At the ML-r²SCAN level, Y3RhBa2Sb4 (P-4m2) shows a cohesive energy with SOC of 4.3 eV atom⁻¹. At the ML-r²SCAN+rVV10 level, H28OsC6I3N11O7 (I4mm) shows a cohesive energy with SOC of 3.9 eV atom⁻¹.